Estimated by a model fitted to DFT

At the estimated r2SCAN level, indium diffusing interstitially in 3C-SiC (F$\bar{4}$3m, cubic) (+1 charge state) shows a migration barrier of 2.04 eV.